Learned estimates of DFT results for possibly hypothetical materials.

ML-r²SCAN+rVV10 with HSE06 band edges run on Pd(100) (Fm3̄m)/SrZn₂P₂(0001) (P3̄m1) interface, fit 2 (remark: this method failed a lab check) finished: electron Schottky barrier = 0.71 eV